Surrogate-model predictions

monoclinic ZrO2, complex of Ti on the Zr site and interstitial Be
functional: ML-predicted HSE06
pair binding energy for a Fermi level at the host's own trapped hole's level: 0.14 eV

Si3N4 [P63/m], Mg_i(0), β-phase
functional: ML-estimated HSE06
migration barrier: 0.35 eV

zinc-blende SiGe [F-43m], N on Ge's site next to interstitial O, an ordered alloy
functional: ML-predicted HSE06
binding energy (Fermi level at mid-gap): 0.88 eV

Al2O3, Zn(i) carrying total charge 0, corundum
functional: ML-predicted r2SCAN
activation energy for migration: 1.52 eV

monoclinic Ga2O3, complex of a Nb atom occupying a Ga site and substitutional Si on the Ga sublattice
functional: ML-HSE06
remark: shallow levels aren't counted
+3/+2 ionization level above the VBM: 2.57 eV

3C-SiC [F-43m], B on Si's site next to interstitial F
functional: estimated HSE06
binding energy (positive if they attract) (between neutral defects): 3.23 eV

hexagonal GaN, manganese interstitial beside a calcium atom occupying a gallium site
functional: estimated HSE06
binding energy (attraction positive) for Ca_Ga(-1) + Mn_i(0) → Ca_Ga–Mn_i(-1): 0.38 eV

2H-AlN, Ca_Al-Cd_Al pair
functional: ML-HSE06
remark: shallow levels aren't counted
thermodynamic charge transition level (+1/0) from the valence band: 0.44 eV

2H-MoS2, F substituting for S paired with substitutional Sc on the Mo sublattice
functional: ML-HSE06
binding energy at E_F = mid-gap: 1.54 eV

wurtzite ZnO, Se_O substitutional defect and the Mg_Zn substitutional defect side by side
functional: ML-HSE06
E_B (neutral): -0.21 eV

HfO2 [Pca21], complex of Fe substituting for Hf and Y substituting for Hf
functional: estimated HSE06
stabilization energy of the pair in Fe_Hf(+1) + Y_Hf(0) → Fe_Hf–Y_Hf(+1): 0.39 eV

ZnTe [F-43m], P on Te's site next to Si on Te's site
functional: surrogate HSE06
remark: shallow levels aren't counted
thermodynamic -1/-3 level above the valence band: 1.04 eV

bulk 2H-WS2, first-neighbour pair formed by the F_S substitutional defect and Ti occupying one W site
functional: surrogate HSE06
remark: shallow levels aren't counted
ε(0/-1) above the valence band maximum: 0.19 eV

low quartz (SiO2), Nb at a Si site paired with Te substituting for O
functional: ML-HSE06
remark: shallow levels aren't counted
+2/+1 thermodynamic level (from VBM): 0.88 eV

fluorite CaF2, extra N atom between lattice sites with a single Na interstitial as its nearest neighbour
functional: ML-estimated HSE06
pair binding energy (N_i(-1) + Na_i(+1) → N_i–Na_i(0)): 0.87 eV

hafnon, HfSiO4, first-neighbour pair formed by the Cu_i defect and Mg on the Si sublattice
functional: estimated HSE06
Fermi-level-dependent binding energy at the conduction band's bottom: -0.22 eV